Values estimated by a neural network for possibly hypothetical materials (not first-principles results).

NiBe4O5(110) slab [Cmc21] by ML-r2SCAN+U -> surface formation energy 1.3 J/m2
amorphous Ge0.79Ta0.21O2.1 by ML-DFT-r2SCAN (remark: a learned potential made the glass) -> formation energy per atom -2.3 eV atom⁻¹
Bi2Se2S [R3m], F_S by ML-DD-RSH-CAM (remark: further charges may be stable) -> E(+/0) - E_VBM 1.1 eV
CrTi3ScO8 [P-1] by ML-r2SCAN+U -> electron band mass 4 m₀